Estimated by a model fitted to DFT

formula  theory  remark  separation work [J/m²]
niobium monoxide (100) [Pm3̄m]/Ti₃AlN(100) [Pm3̄m] stack  ML-estimated r²SCAN+rVV10  -  4.61
ytterbium(110) [Fm3̄m]/lutetium stannate (110) [Fd3̄m] stack  ML-estimated r²SCAN+rVV10  this method failed a lab check: work of separation  3.49
tungsten disulfide (0001) [P6₃/mmc]/Hf₂N₂S(011̄1) [P3̄m1] stack  ML-estimated r²SCAN+rVV10  -  0.35
copper(II) sulfide (0001) [P6₃/mmc]/chromium aluminum carbide (0001) [P6₃/mmc] stack  ML-estimated r²SCAN+rVV10  -  4.22